Estimates for ideal, clean interfaces

the rhombohedral PdCoO2(01-12)/orthorhombic Ag2GeS3(100) interface was studied in ML-predicted r2SCAN+rVV10 (remark: this method failed a lab check: work of separation), where its work of separation equals 0.74 J/m².
Within ML-predicted r2SCAN+rVV10, the tetragonal trinickel phosphide (101)/cubic gold(111) interface is found to have a work of separation of 2.44 J/m².
Within ML-predicted r2SCAN+rVV10, the tetragonal tungsten disilicide (001)/monoclinic titanium monoxide (20-1) interface is found to have a work of separation of 2.8 J/m².
the cubic lanthanum antimonide (100)/tetragonal tin(100) interface was studied in ML-predicted r2SCAN+rVV10, where its work of separation equals 1 J/m².
Ta(110) on TaSi2(11−21) (C40 structure) was studied in ML-predicted r2SCAN+rVV10 (remark: this method has passed no lab check, and failed one on pairs that react), where its work of separation equals 4.47 J/m².
Within ML-predicted r2SCAN+rVV10, the cubic iron rhodium (100)/orthorhombic gallium(111) interface is found to have a work of separation of 3.33 J/m².
Within ML-predicted r2SCAN+rVV10, the tetragonal barium ditelluride (112)/cubic rubidium bromide (110) interface is found to have a work of separation of 0.59 J/m².
the tetragonal tin(101)/tantalum nitride (10-10) [P-6m2] interface was studied in ML-predicted r2SCAN+rVV10, where its work of separation equals 0.98 J/m².
a film of sodium(110) on sodium fluoride (001) was studied in ML-predicted r2SCAN+rVV10 (remark: this method failed a lab check: a work of adhesion's change between two substrates), where its work of separation equals 0.22 J/m².
Within ML-predicted r2SCAN+rVV10, the cubic yttrium dihydride (111)/tetragonal titanium diantimonide (112) interface is found to have a work of separation of 1.76 J/m².
I-4 Ni3P(110) on P63/mmc Ru2B3(10-11) was studied in ML-predicted r2SCAN+rVV10, where its work of separation equals 3.49 J/m².
the cubic calcium(100)/cubic BaNbO3(110) interface was studied in ML-predicted r2SCAN+rVV10, where its work of separation equals 1.49 J/m².